Estimates for ideal, clean interfaces

P63/mmc AuSn(0001) on Pnma MgB4(100)
functional: ML-r2SCAN+rVV10
remark: this method failed a lab check: work of separation
ideal work of separation: 1.79 J/m2